Surrogate-model predictions

Fd-3m LaPt2(110) on P213 RhSi(110) by surrogate r2SCAN+rVV10 => separation work 3.1 J/m2
P-3m1 PtTe2(0001) on Ibam Ba2ZnBi2(011) by surrogate r2SCAN+rVV10 (remark: this method failed a lab check: work of separation) => separation work 0.7 J/m2
C2/m NbSb2(10-1) on Pm-3m CuAu3(111) by surrogate r2SCAN+rVV10 => separation work 1.5 J/m2
Ir (110) with a Ru₂Si (100) overlayer by surrogate r2SCAN+rVV10 => separation work 5.9 J/m2